Machine-learning estimates for materials that may not exist (not first-principles results):

ML-r2SCAN+rVV10 with HSE06 band edges gives hexagonal WS2(0001) on a hexagonal InN(0001)A substrate a valence band lineup (WS2 measured from InN) of 0.5 eV.
ML-r2SCAN+rVV10 predicts that the (001) surface plane of Ag2In2SnS6 [C2/m, no. 12] has an E_vac − E_VBM of 5.2 eV.
ML-r2SCAN+rVV10 predicts that the (01-11) surface plane of Li5CaSbTe2 [P3m1, no. 156] has an E_surf of 0.5 J/m².
ML-r2SCAN gives CuPd2S4 [Cmmm, no. 65] a bulk modulus B of 86 GPa.
ML-r2SCAN+rVV10 with HSE06 band edges predicts that P4/nmm AcOCl(001) on P42/mnm SnO2(100) has a valence band lineup (AcOCl measured from SnO2) of 1.0 eV.
ML-r2SCAN+rVV10 gives K4ZrUGe2Se8 [P-1, no. 2] an estimated bandgap energy of 0.6 eV.
ML-r2SCAN+rVV10 with HSE06 band edges gives cubic CrN(100) on a cubic BaSnO3(100) substrate a valence band lineup (CrN measured from BaSnO3) of 2.4 eV.
ML-r2SCAN gives Zr2Sr2O3 [P63mc, no. 186] an estimated bandgap energy of 0.0 eV.
ML-HSE06 predicts that Na6Mn2Se4P15 [P2/c, no. 13] has an estimated bandgap energy of 1.6 eV.
ML-r2SCAN predicts that TaGa3Fe6Ge3 [P6/mmm, no. 191] has a shear modulus of 83 GPa.
ML-HSE06 + spin-orbit coupling predicts that an In0.75Ga0.25As0.625P0.375/Al0.5Ga0.5As0.5Sb0.5 heterostructure, (001) orientation, at the in-plane lattice constant of GaAs (remark: this method failed a lab check) has a conduction band lineup (Al0.5Ga0.5As0.5Sb0.5 measured from In0.75Ga0.25As0.625P0.375) of 0.6 eV.
ML-HSE06 gives the (10-11) surface plane of calcium antimonide [R-3c, no. 167] (from the bulk band edges) an E_vac − E_VBM of 3.8 eV.
ML-r2SCAN+D3 gives non-crystalline antimony-tellurium (69 at.% Sb and 31 at.% Te) (remark: a learned potential made the glass) an estimated bandgap energy with band tails omitted of 0.9 eV.
ML-r2SCAN predicts that paired In-on-Bi and Bi-on-In antisites in BaIn(BiO3)F2 [P-62c, no. 190] (charge: 0) has a formation energy of a close antisite pair of 1.3 eV.
ML-r2SCAN+U predicts that MgV6Si2Bi4O25 [P1] (remark: without LO-TO splitting) has a highest optical phonon frequency at Γ of 1032 cm-1.
ML-r2SCAN0 gives Mg3ZnTe4 [P-43m, no. 215] (remark: without LO-TO splitting) a highest optical phonon frequency at Γ of 276 cm-1.
ML-r2SCAN gives the (30-32) surface of HfIrPd [P-62m] a WF of 4.4 eV.
ML-HSE06 gives amorphous Si57Ta29Mg14 oxynitride with 35% N (remark: a learned potential made the glass) an estimated band gap E_g including band-tail states of 3.5 eV.
ML-r2SCAN gives non-crystalline La31.8Zn12.4O47.5N8.4 (remark: a learned potential made the glass) a static dielectric constant ε_0 of 25.
ML-r2SCAN gives Hf5Co30Mo12Au18 [Immm, no. 71] a ħω_p of 2.2 eV.
ML-r2SCAN+rVV10 gives the (001) surface plane of Ba2GeTe5 [Pnma, no. 62] an E_surf of 0.4 J/m².
ML-RPBE predicts that the (10-10) surface of Sr9Si5 [P63/m] has an adsorption energy of OOH calculated with the RPBE functional of 1.3 eV.
ML-r2SCAN+rVV10 predicts that AgZn2InSe4 [I-42m, no. 121] has a bulk modulus B of 61 GPa.
ML-HSE06 gives KCa11Sb6 [P4/nmm, no. 129] an estimated bandgap energy of 0.0 eV.